Properties predicted by machine learning

* P-3m1 Sc2C(01-11) on C2/c BiVO4(11-1), fit 3: ML-r²SCAN+rVV10 (remark: this method failed a lab check) work of separation W_sep 2.97 J m-2
* In8Zr3Bi4O24 [Pm-3m]: ML-HSE estimated bandgap energy 2.91 eV
* Cs36TlBr39 [Pmm2]: ML-r²SCAN+rVV10, without spin-orbit coupling, averaged at 300 K, over all directions mean hole effective mass mh* 8.2 m_0
* BaAl2GeS6 [P1]: ML-HSE ε∞ 4.73
* Ti5AlS4 [Immm]: ML-r²SCAN K0 123 GPa
* GaAs0.6875P0.1875Sb0.125/Al0.125Ga0.875As0.875Sb0.125 on GaAs(001): ML-HSE06 + SOC (remark: this method failed a lab check) conduction band offset (Al0.125Ga0.875As0.875Sb0.125 relative to GaAs0.6875P0.1875Sb0.125) -0.01 eV
* Pd2Hg3(001) surface [P4/nmm]: ML-RPBE Ead of N using RPBE 2.78 eV
* LaCo2Al2B [Pbcn]: ML-r²SCAN intraband plasma frequency 2.34 eV
* GeIrS2 [P21/c], neutral S vacancy (V_{S}), at the S-rich extreme: ML-r²SCAN+rVV10 energy of formation 2.69 eV
* SrZr0.25Ti0.75O3/Sr0.5Pb0.5TiO3 interface grown on La0.5Y0.5ScO3(001): an ML model of a dielectric-dependent hybrid + SOC (remark: this method failed a lab check) conduction band offset (Sr0.5Pb0.5TiO3 relative to SrZr0.25Ti0.75O3) -0.15 eV
* amorphous Si46Al26Y23B5 oxide: ML-r²SCAN+rVV10 (remark: a learned potential made the glass) ΔE_form -3.21 eV/atom
* GaPOS3(-121) surface [P1], from the bulk band edges: ML-HSE ionization energy 7.64 eV
* TcCrSbO6 [P-1]: ML-HSE ε∞ 5.89
* Ge/SiGe (93.75% Ge) interface grown on GaAs(001): ML-HSE06 + SOC (remark: this method failed a lab check) conduction band offset (Si0.0625Ge0.9375 relative to Ge) 0.01 eV
* Ba35Gd2SiGe21 [R3m]: ML-r²SCAN estimated bandgap energy 0.12 eV
* As2SeS2 [P21/c], O replacing S (O_{S}): ML-HSE (remark: further charges may be stable) (-/0) defect level above the top of the valence band 1.86 eV
* VCrSe2S2 [Cmc21]: ML-HSE06+D3 ΔHf -0.84 eV/atom
* orthorhombic SrSnO3(010) on top of orthorhombic Zn2SnO4(010) [spinel (110)], fit 2: ML-r²SCAN+rVV10 with HSE06 band edges valence band offset (SrSnO3 relative to Zn2SnO4) -0.58 eV
* SrPd2Si2 [I4/mmm]: ML-r²SCAN electrical resistivity at 300 K 21.8 micro-ohm cm
* Al2ZnGa3Au6 [R-3m]: ML-r²SCAN shear elastic modulus 21.3 GPa
* amorphous Hf61Zr22La17 oxide: ML-r²SCAN with HSE06's shift (remark: a learned potential made the glass; this method failed a lab check) estimated Tauc gap 5.35 eV
* BaBi2B4O10 [P21/c], Cl on O's site: ML-r²SCAN with HSE06 band edges (remark: further charges may be stable) (0/+) defect level above the top of the valence band 3.59 eV
* MAX-phase Ti2AlN(0001)/Ga4C(010) (Cm) Schottky contact: ML-r²SCAN+rVV10 with HSE06 band edges (remark: this method failed a lab check) Schottky barrier height for electrons 0.57 eV
* non-crystalline Se58As19Ge15Si8: ML-r²SCAN (remark: a learned potential made the glass) dielectric constant κ (static) 9.0
* YPdSi2Al2 [P-3m1]: ML-r²SCAN ΔHf -0.58 eV/atom
* amorphous Si49Mg46La5 oxynitride with 67% N: ML-r²SCAN+rVV10 (remark: a learned potential made the glass) ΔE_form -1.78 eV/atom
* La2MnRu2 [Immm]: ML-r²SCAN ΔHf -0.18 eV/atom
* VIn3Fe3Ge2O15(02-21) surface [R3]: ML-r²SCAN+U+rVV10 specific surface energy 1.46 J m-2
* zinc-blende BeTe(110) on top of mullite-type Bi2Al4O9(100), fit 2: ML-r²SCAN+rVV10 with HSE06 band edges valence band offset (BeTe relative to Bi2Al4O9) 1.74 eV
* Pnma CaTiO3(100) on P21/c SrNb2O6(010): ML-r²SCAN+rVV10 with HSE06 band edges valence band offset (CaTiO3 relative to SrNb2O6) 0.26 eV
* Zn2TeSe [R3m]: ML-r²SCAN+rVV10 (remark: without LO-TO splitting) highest Γ-point phonon frequency 213 cm-1
* C13H9BCl3N [P-1]: ML-HSE estimated bandgap energy 2.79 eV